Approximate values from a learned model for real and hypothetical materials.

According to ML-r2SCAN+rVV10 with HSE06 band edges, a hexagonal MoS₂ (0001)/Si (111) heterostructure has a VBO (film relative to the substrate) of -0.1 eV.

According to ML-r2SCAN, orthorhombic Hf₆NiPd [#63] has an ωp of 2.6 eV.

According to ML-r2SCAN and HSE06, monoclinic Cu₃PSe₂S₂ [#7] has an ε_inf of 8.

At the ML-r2SCAN+rVV10 with HSE06 band edges level, the Sb (011̄5)/InGaN₂ (100) [wurtzite (11-20)] interface (remark: this method failed a lab check) shows a Schottky barrier to the conduction band of 0.0 eV.

According to ML-r2SCAN, TiMgCo2Ga2 [P-3m1] has a G of 62 GPa.

According to ML-r2SCAN, the (1 1 2̄) surface plane of monoclinic Y₂TiSbO₆ [#14] has a γ_surf of 0.7 J/m^2.

At the ML-r2SCAN level, triclinic PtAl₃ [#2] shows a heat of formation of -0.7 eV atom⁻¹.

At the ML-HSE06 with spin–orbit coupling level, In₀.₅Al₀.₅As₀.₉₃₇₅Sb₀.₀₆₂₅/AlₓGa₁₋ₓSb (x = 0.25) grown on InAs(001) (remark: this method failed a lab check) shows a VBO (first layer relative to the second layer) of -0.6 eV.